{"compound": "(F10H6)(F8H4N2)", "space_group": "P-1", "method": "ML-r2SCAN+rVV10 shifted to the HSE06 gap", "direct absorption onset at α = 1 μm⁻¹ [eV]": 7.74}
{"compound": "Ni₂MgSi₂O₇", "space_group": "P2₁/c, No. 14", "method": "ML-r2SCAN shifted to the HSE06 gap", "direct absorption onset at α = 1 μm⁻¹ [eV]": 5.38}
{"compound": "YHBr2", "space_group": "R3m", "method": "ML-r2SCAN+rVV10 shifted to the HSE06 gap", "direct absorption onset at α = 1 μm⁻¹ [eV]": 4.88}
{"compound": "K₂Ag₂TiS₄", "space_group": "C222, No. 21", "method": "ML-r2SCAN+rVV10 shifted to the HSE06 gap", "direct absorption onset at α = 1 μm⁻¹ [eV]": 2.98}
{"compound": "RbMnBS₃", "space_group": "C2/c, No. 15", "method": "ML-r2SCAN+rVV10 shifted to the HSE06 gap", "direct absorption onset at α = 1 μm⁻¹ [eV]": 3.33}
{"compound": "Gd₃FeCr₂O₁₂", "space_group": "C2/c, No. 15", "method": "ML-r2SCAN+U shifted to the HSE06 gap", "direct absorption onset at α = 1 μm⁻¹ [eV]": 3.09}
{"compound": "Li₆Ag₃Bi₃O₁₀", "space_group": "Cc, No. 9", "method": "ML-r2SCAN+U shifted to the HSE06 gap", "direct absorption onset at α = 1 μm⁻¹ [eV]": 1.98}
{"compound": "CsTlMnBr₄", "space_group": "P2₁/m, No. 11", "method": "ML-r2SCAN shifted to the HSE06 gap + SOC", "direct absorption onset at α = 1 μm⁻¹ [eV]": 4.18}
{"compound": "ordered Mg₀.₂Zn₀.₈S", "space_group": "P3m1, No. 156", "method": "ML-r2SCAN shifted to the HSE06 gap", "direct absorption onset at α = 1 μm⁻¹ [eV]": 3.59}
{"compound": "orthorhombic hydrogen chloride", "method": "ML-r2SCAN+rVV10 shifted to the HSE06 gap", "direct absorption onset at α = 1 μm⁻¹ [eV]": 7.66}
{"compound": "FrYbO₂", "space_group": "P6₃/mmc, No. 194", "method": "ML-r2SCAN shifted to the HSE06 gap", "direct absorption onset at α = 1 μm⁻¹ [eV]": 4.22}
{"compound": "ordered Mg₀.₂₅Hg₀.₅Cd₀.₂₅Te", "space_group": "P1, No. 1", "method": "ML-r2SCAN+rVV10 shifted to the HSE06 gap", "direct absorption onset at α = 1 μm⁻¹ [eV]": 1.22}
{"compound": "BaCa(CO3)2", "space_group": "C2/c", "method": "ML-r2SCAN shifted to the HSE06 gap", "direct absorption onset at α = 1 μm⁻¹ [eV]": 7.23}
{"compound": "ordered Cd₀.₅Zn₀.₅Se", "space_group": "Pmn2₁, No. 31", "method": "ML-r2SCAN+rVV10 shifted to the HSE06 gap", "direct absorption onset at α = 1 μm⁻¹ [eV]": 1.89}
{"compound": "ordered Cs₀.₆₂₅Rb₀.₃₇₅I", "space_group": "P4₂/mmc, No. 131", "method": "ML-r2SCAN+rVV10 shifted to the HSE06 gap", "direct absorption onset at α = 1 μm⁻¹ [eV]": 4.90}
{"compound": "Tl2HgSnSe4", "space_group": "I-42m", "method": "ML-r2SCAN+rVV10 shifted to the HSE06 gap", "direct absorption onset at α = 1 μm⁻¹ [eV]": 1.77}
{"compound": "Sc17Ir6AsO36", "space_group": "P1", "method": "ML-r2SCAN shifted to the HSE06 gap", "direct absorption onset at α = 1 μm⁻¹ [eV]": 2.53}
{"compound": "K₃ZnBr₅", "space_group": "I4/mcm, No. 140", "method": "ML-r2SCAN+rVV10 shifted to the HSE06 gap", "direct absorption onset at α = 1 μm⁻¹ [eV]": 4.92}
{"compound": "Zr₃MoN₆", "space_group": "P2₁, No. 4", "method": "ML-r2SCAN shifted to the HSE06 gap", "direct absorption onset at α = 1 μm⁻¹ [eV]": 2.32}
{"compound": "Mg2CrGaF12", "space_group": "P21", "method": "ML-r2SCAN shifted to the HSE06 gap", "direct absorption onset at α = 1 μm⁻¹ [eV]": 2.53}
{"compound": "Li₃Sc₃ZrTe₈", "space_group": "R-3m, No. 166", "method": "ML-r2SCAN+rVV10 shifted to the HSE06 gap", "direct absorption onset at α = 1 μm⁻¹ [eV]": 1.07}
{"compound": "C₂₆H₂₀Br₂O₄S₄", "space_group": "P-1, No. 2", "method": "ML-r2SCAN+rVV10 shifted to the HSE06 gap", "direct absorption onset at α = 1 μm⁻¹ [eV]": 1.50}
{"compound": "BaTl₂P₂", "space_group": "P2₁/c, No. 14", "method": "ML-r2SCAN+rVV10 shifted to the HSE06 gap", "direct absorption onset at α = 1 μm⁻¹ [eV]": 1.34}
{"compound": "K₃NiO₃", "space_group": "Pnma, No. 62", "method": "ML-r2SCAN+U shifted to the HSE06 gap", "direct absorption onset at α = 1 μm⁻¹ [eV]": 3.35}